Neural-network predictions for possibly hypothetical materials (not calculations)

| Crystal | Space group | Functional | Result |
|---|---|---|---|
| tetragonal GaZnCuNb | #127 | ML-DFT (r2SCAN) | intraband plasma frequency 4.28 eV |
| monoclinic Nb2LaO6 | #12 | ML-DFT (r2SCAN) | intraband plasma frequency 1.86 eV |
| cubic Pd3IrFe2Al4 | #227 | ML-DFT (r2SCAN) | intraband plasma frequency 3.58 eV |
| hexagonal Pd9Mn2Y | #191 | ML-DFT (r2SCAN) | intraband plasma frequency 3.66 eV |
| tetragonal Ta7Hf7O12H10 | #115 | ML-r2SCAN+rVV10 | intraband plasma frequency 2.71 eV |
| trigonal Ga3Zn9Cr2 | #164 | ML-DFT (r2SCAN) | intraband plasma frequency 3.43 eV |
| Sc4CoPt3 | P4/mmm | ML-DFT (r2SCAN) | intraband plasma frequency 5.30 eV |
| Li3Sc9CoS14 | Cmmm | ML-DFT (r2SCAN) | intraband plasma frequency 1.41 eV |
| Ti5Mn2NiSn8Sb3 | Amm2 | ML-DFT (r2SCAN) | intraband plasma frequency 2.36 eV |
| trigonal Ir2Co4FeGa4Sc3 | #162 | ML-DFT (r2SCAN) | intraband plasma frequency 2.43 eV |
| monoclinic Mo5Mn4Zr20C15N6 | #13 | ML-DFT (r2SCAN) | intraband plasma frequency 1.97 eV |
| rhombohedral TiScAs2 | #166 | ML-DFT (r2SCAN) | intraband plasma frequency 3.80 eV |
| orthorhombic PtSrGe2 | #71 | ML-DFT (r2SCAN) | intraband plasma frequency 3.58 eV |
| hexagonal Ru3AgZr5 | #193 | ML-DFT (r2SCAN) | intraband plasma frequency 3.01 eV |
| orthorhombic EuBaO3 | #74 | ML-DFT (r2SCAN) | intraband plasma frequency 1.62 eV |
| orthorhombic Zn2Pt2Hf | #65 | ML-DFT (r2SCAN) | intraband plasma frequency 5.45 eV |
| monoclinic CuPd4Ti | #12 | ML-DFT (r2SCAN) | intraband plasma frequency 4.15 eV |
| Zr2ScAl3 | Pmma | ML-DFT (r2SCAN) | intraband plasma frequency 3.02 eV |
| orthorhombic Al3Cu2NiScCa2 | #38 | ML-DFT (r2SCAN) | intraband plasma frequency 4.11 eV |
| Y2FeGa2 | P4/mbm | ML-DFT (r2SCAN) | intraband plasma frequency 2.43 eV |
| rhombohedral RhZn17Mn17Sc2Li | #160 | ML-r2SCAN+rVV10 | intraband plasma frequency 2.11 eV |
| hexagonal Ir2Al13Zr2Sm6Ca3 | #187 | ML-DFT (r2SCAN) | intraband plasma frequency 2.06 eV |
| triclinic Al2Pd8Ca | #2 | ML-DFT (r2SCAN) | intraband plasma frequency 4.14 eV |
| Y3RuBi | P21/m | ML-r2SCAN+rVV10, from the Fermi surface | average unscreened plasma frequency 1.98 eV |